Surrogate-model predictions

At the ML-predicted r2SCAN+rVV10 level, a Hf (10-11)/LiRhO₂ (0001) stack (remark: this method failed a lab check: work of separation) shows a work of separation per unit area of 1.68 J/m2.
At the ML-predicted r2SCAN+rVV10 level, I4/m Ti5Se4(100) on P41212 SiO2(100) (remark: this method failed a lab check: work of separation) shows a work of separation per unit area of 1.72 J/m2.
At the ML-predicted r2SCAN+rVV10 level, a NbB (010)/SrPd₅ (10-10) stack shows a work of separation per unit area of 4.76 J/m2.
According to ML-predicted r2SCAN+rVV10, a Co₂FeAl (110)/tetragonal PbTiO₃ (210) stack (remark: this method failed a lab check: work of separation) has a work of separation per unit area of 1.65 J/m2.